Rh (111)/Ta2O5 (110) interface by ML-r²SCAN+rVV10 (remark: this method failed a lab check) -> work of separation 1.41 J/m²
Cu (111)/LaInO3 (001) interface by ML-r²SCAN+rVV10 (remark: this method failed a lab check) -> work of separation 1.40 J/m²